# ML estimates for known or invented materials (not first-principles results)

Q: What does ML-r2SCAN+rVV10 and r2SCAN give for InS [P-6m2]?
A: The abs(dh) is 0.6 pC/N.

Task: estimate the ML-r2SCAN and HSE06 result for AlLa3O6 [Cmc2_1].
Answer: abs(dh) 0.8 pC/N

Q: What does ML-PBEsol+U give for RbAg3F8 [P1]?
A: The abs(dh) is 3.0 pC/N.

Q: What does ML-DFT-r2SCAN give for GaRu2Nb2Sb [I-42d]?
A: The abs(dh) is 0.0 pC/N.